Surrogate-model predictions

We ran ML-estimated HSE06 on the 1NN complex of interstitial Cu with Zn occupying one Ga site in wurtzite GaN and found that its equilibrium binding energy at mid-gap is 0.93 eV.
We ran surrogate HSE06 on an extra, interstitial Cl atom beside Cu replacing an Al atom in α-Al2O3 and found that its charge-conserving binding energy for Cu_Al(+1) + Cl_i(+1) → Cu_Al–Cl_i(+2) is 0.86 eV.
We ran ML-predicted HSE06 on a complex of substitutional As on the Si site and a single Sn atom replacing C at nearest-neighbour separation in 4H-SiC and found that its binding energy (positive if they attract) (As_Si(+1) + Sn_C(0) → As_Si–Sn_C(+1)) is 0.19 eV.
When Na on Hf's site next to interstitial H in HfO2 (space group Pca21) is calculated with ML-predicted HSE06, the binding energy when E_F lies at the conduction band's bottom is 0.09 eV.
We ran estimated HSE06 on the Ge_Zr-Sb_Zr complex in monoclinic ZrO2 and found that its binding energy associated with Ge_Zr(-2) + Sb_Zr(-1) → Ge_Zr–Sb_Zr(-3) is -0.12 eV.
When Cl at an interstitial site directly beside Ge on the Si sublattice in silicon is calculated with ML-estimated HSE06, the complex binding energy for total charge +1 is -0.05 eV.
We ran ML-HSE06 on substitutional oxygen on the zirconium sublattice next to a Cr_i interstitial in Hf0.5Zr0.5O2 in hafnia's polar orthorhombic form, with Hf and Zr in alternate (001) planes and found that its binding energy (positive if they attract) (O_Zr(0) + Cr_i(+3) → O_Zr–Cr_i(+3)) is 1.9 eV.
When an interstitial Fe atom immediately neighbouring the P_N substitutional defect in 2H-AlN is calculated with ML-predicted HSE06, the neutral complex dissociation energy is 0.3 eV.
When the C_Si-Mn_i complex in zinc-blende SiGe (space group F-43m) (an ordered alloy) is calculated with ML-predicted HSE06, the binding energy of the pair in charge state 0 is 0.37 eV.